A fitted model's guesses

Ba₂HoAsO₆ (space group Fm3̄m, No. 225); ML-r2SCAN meta-GGA; electron DOS mass mde 0.5 mₑ
BaSr3SbAsO (space group P-1); ML-r²SCAN+rVV10; formation energy E_f calculated with spin–orbit coupling (SOC) -1.9 eV atom⁻¹
Ca₂MgZn₆Pt₃Se₆ (space group P3̄m1, No. 164); ML-r2SCAN meta-GGA; N(EF) with SOC 0.10 per eV per atom
Sm₂BaPbO₅ (space group P2₁/c, No. 14); ML-r²SCAN shifted to the HSE06 gap; Δn at 589 nm 0.04